Machine-learning estimates, not calculations

wurtzite AlN (P63mc), interstitial H next to interstitial Mn; ML-predicted HSE06 hybrid DFT (remark: shallow levels aren't counted); charge-state transition level (+2/+3) referenced to the VBM: 1.09 eV
C (Fd-3m), Mg on C's site next to interstitial Cl; ML-HSE06 hybrid DFT; pairing energy for neutral pair from neutral constituents (positive = bound): 4.92 eV